Approximate values: calculated results with some random noise added.

With exchange and correlation described by approximate r²SCAN+rVV10 with HSE06 band edges, the n-type barrier height for the tetragonal TiAlN2(001) [rock salt (100)]/rhombohedral GeSb2Te4(0001) interface (remark: this method failed a lab check: a barrier's change between two metals on one substrate) is about -0.27 eV.
If you need the transition level ε(+/−) measured from the VBM for a Na dopant on a Zn site adjacent to a S vacancy defect in zinc-blende ZnS, approximate r²SCAN gives 1.22 eV.
If approximate r²SCAN is used for Tl solute in Ag at 900 K, the resulting Gibbs energy of GB segregation is -0.2 eV.
Result for substitutional As on Ge or Si sites at the Si/Si0.75Ge0.25(001) heterointerface (1.66 × 10¹⁴ atoms per square centimeter) (remark: the alloy is an ordered stand-in), approximate HSE level, segregation energy from bulk Si0.75Ge0.25: about 0.04 eV.
Based on approximate r²SCAN, the upper limit on E_mig for 3D diffusion for migration of the Sb interstitial in rhombohedral lithium tantalate (q = +5) is estimated at about 4.88 eV.
We report the approximate PBE0 transition level ε(0/2−) measured from the VBM for an Al dopant on a Hf site adjacent to a La dopant on a Hf site in polar orthorhombic hafnium oxide (Pca2_1) (remark: the host may rearrange around Al_Hf–La_Hf(0)) as 2.57 eV.
The predicted Gibbs energy of GB segregation for I solute in Mo at 600 K, using approximate r²SCAN, is -1.65 eV.
Approximate r²SCAN puts the segregation energy from bulk GaAs for interstitial Cu at the Al0.25Ga0.75As/GaAs(001) interface (0.78 × 10¹⁴ atoms per square centimeter) at -0.1 eV.
Within the approximate r²SCAN+rVV10 with HSE06 band edges approximation, the barrier height for electrons going from the substrate to the film for hexagonal CaIn2P2(0001) on a monoclinic TiS3(001) substrate takes the value about 0.34 eV.
For the unrelaxed work of adhesion of crystalline Ti3AlC4 on top of Al2O3 (remark: a learned potential made the glass), approximate r²SCAN yields about 2.9 J/m^2.
